Properties predicted by machine learning for materials that may not exist (not simulated directly):

Crystal & Method & Remark & Result \\
\hline
NbCrN–InGaAs2 (110) interface & ML-r2SCAN & - & interface energy E_int 0.50 J m⁻² \\
tetragonal Na2HgO2 (110) grown on cubic BAs (110) & ML-r2SCAN+rVV10 & this method failed a lab check & work of separation W_sep 1.06 J m⁻² \\